Rough figures, taken from calculations and perturbed at random.

Note on a nearest-neighbor Li_{i}–C_{Si} pair in alpha-quartz silica (P3221, No. 154) (remark: C_Si–Li_i can rearrange into a lower defect): binding energy Eb for (C_{Si}-Li_{i})⁺¹ from C_{Si}⁰ + Li_{i}⁺¹ (positive if bound) with approximate HSE06 is 0.31 eV.
Approximate HSE06 puts the binding energy Eb for Fermi level in the middle of the gap (positive if bound) for Mg on Si's site next to interstitial F in α-quartz SiO2 (P3221) (remark: Mg_Si–F_i can rearrange into a lower defect; F_i can rearrange into a lower defect) at -0.78 eV.
If approximate r²SCAN is used for a nearest-neighbor V_{O}–Si_{Al} pair in θ-aluminum oxide, the resulting binding energy Eb for (Si_{Al}-V_{O})⁺¹ from Si_{Al}⁺¹ + V_{O}⁰ (positive if bound) is 0.40 eV.
Approximate HSE06 | a nearest-neighbor V_{O}–Cl_{O} pair in cuprite (copper(I) oxide) | binding energy Eb for Fermi level at the valence band maximum (positive if bound) | 0.5 eV
We report the approximate PBE0 binding energy Eb for (Ge_{Zr}-V_{Zr})⁻⁶ from Ge_{Zr}⁻² + V_{Zr}⁻⁴ (positive if bound) for a nearest-neighbor V_{Zr}–Ge_{Zr} pair in m-zirconium dioxide (remark: Ge_Zr–v_Zr(-6) may not be converged; v_Zr can rearrange into a lower defect) as -0.4 eV.
The approximate r²SCAN binding energy Eb for (S_{O}-N_{i})⁻¹ from S_{O}⁰ + N_{i}⁻¹ (positive if bound) for S on O's site next to interstitial N in monoclinic HfO2 (P21/c) (remark: S_O–N_i(-1) can rearrange into a lower defect; S_O–N_i can rearrange into a lower defect; N_i can rearrange into a lower defect; a level of S_O–N_i may be missing) is about -0.12 eV.
Density functional theory with approximate PBE0 puts the binding energy Eb for (Ag_{Zn}-Mg_{Zn})⁰ from Ag_{Zn}⁰ + Mg_{Zn}⁰ (positive if bound) for a nearest-neighbor Mg_{Zn}–Ag_{Zn} pair in wurtzite zinc oxide at about 0.15 eV.
